Estimates from a network trained on simulations for real and hypothetical materials (not first-principles results).

We ran ML-r²SCAN+rVV10 on amorphous 45La₂O₃-47.3TiO₂-7.6Nb₂O₅ (mol%) (remark: a learned potential made the glass) and found that its Young's modulus is 89 GPa.